Predictions of a model fitted to DFT for possibly hypothetical materials:

Sr2In6CoGeAu2 (space group P4/mmm); ML-r²SCAN; longitudinal sound velocity: 3.46 km/s
Mg3InGaO6 (space group R3m); ML-r²SCAN; longitudinal sound velocity: 7.06 km/s
copper nickel magnesium telluride (Cu2NiMgTe4) (space group I-42m); ML-r²SCAN+rVV10; longitudinal sound velocity: 3.35 km/s
Rb2Hg3Si2S8 (space group P-1); ML-r²SCAN+rVV10; longitudinal sound velocity: 2.81 km/s
La-Ta-Ag compound LaTaAg (space group P4/nmm); ML-r²SCAN; longitudinal sound velocity: 3.34 km/s
Ti-Ir-Cu compound TiIr4Cu4 (space group I4/mmm); ML-r²SCAN; longitudinal sound velocity: 4.93 km/s
silver iron antimonide (Ag8Fe2Sb) (space group C2/m); ML-r²SCAN; longitudinal sound velocity: 3.72 km/s
Rh-Ag compound RhAg7 (space group Fm-3m); ML-r²SCAN; longitudinal sound velocity: 3.92 km/s
barium silver lithium arsenide (BaAgLiAs2) (space group I-4m2); ML-r²SCAN; longitudinal sound velocity: 3.79 km/s
Ca-Sc-Ga compound CaSc2Ga4 (space group Immm); ML-r²SCAN; longitudinal sound velocity: 5.15 km/s
Fe2Pt4Ir3 (space group C2/m); ML-r²SCAN; longitudinal sound velocity: 4.77 km/s
Tl2Ra(SeO4)2 (space group R-3m); ML-r²SCAN; longitudinal sound velocity: 2.72 km/s
Y20Zn10Ni2Ag3Ir5 (space group P4/mmm); ML-r²SCAN; longitudinal sound velocity: 4.20 km/s
La-Mg-V compound La3Mg2V (space group P4/mmm); ML-r²SCAN; longitudinal sound velocity: 3.62 km/s
Fe4Ni4Te6SeS (space group Imm2); ML-r²SCAN; longitudinal sound velocity: 3.27 km/s
ZrSe2O8 (space group P213); ML-r²SCAN; longitudinal sound velocity: 5.35 km/s
La4NiCd (space group F-43m); ML-r²SCAN; longitudinal sound velocity: 3.03 km/s
AlB3Se6 (space group P1); ML-r²SCAN; longitudinal sound velocity: 4.47 km/s
Cu2MnGeSe2S2 (space group C2); ML-r²SCAN; longitudinal sound velocity: 4.75 km/s
calcium cobalt copper silicide (CaCoCuSi2) (space group I-4m2); ML-r²SCAN; longitudinal sound velocity: 6.51 km/s
Ti3Fe2Ga4 (space group C2/m); ML-r²SCAN; longitudinal sound velocity: 5.55 km/s
strontium palladium fluoride (SrPdF4) (space group P21/c); ML-r²SCAN; longitudinal sound velocity: 4.19 km/s
pseudobrookite-type cobalt dititanate; ML-r²SCAN+U; longitudinal sound velocity: 8.00 km/s
Ca-La-Zn-Cu compound CaLa2ZnCu2 (space group Pnma); ML-r²SCAN; longitudinal sound velocity: 3.29 km/s
TiV2Al3 (space group Cmmm); ML-r²SCAN; longitudinal sound velocity: 7.13 km/s
ScTa2GaS5 (space group Cm); ML-r²SCAN+rVV10; longitudinal sound velocity: 4.03 km/s
Ti3NiC (space group Pm-3m); ML-r²SCAN; longitudinal sound velocity: 7.88 km/s
V-Zr-Ru compound V4ZrRu3 (space group Pmmm); ML-r²SCAN; longitudinal sound velocity: 6.23 km/s
MgTi2Zn3FeRh4 (space group P4/nmm); ML-r²SCAN; longitudinal sound velocity: 5.52 km/s
Zr-Cr-Pt compound Zr2CrPt9 (space group P4/mmm); ML-r²SCAN; longitudinal sound velocity: 4.59 km/s
Mn-Ga compound MnGa3 (space group I4/mmm); ML-r²SCAN; longitudinal sound velocity: 4.44 km/s
TbSmMn2Sb2O2 (space group P-1); ML-r²SCAN; longitudinal sound velocity: 3.90 km/s